This thesis concerns tetragonal NdRu4Sn6 (I-42m, no. 121), which has an ML-estimated unit-cell parameter a of 7.40 Angstrom.
This thesis concerns Se2C0.1675Ir0.5025, which has an ML-estimated band-gap energy of 1.19 eV.
This thesis concerns Bi0.87Sn0.5Sb0.55Pt, which has an ML-estimated nanoindentation hardness of 3.9 GPa.
This thesis concerns CsAl3, which has an ML-estimated enthalpy of formation of 0.00 eV/atom.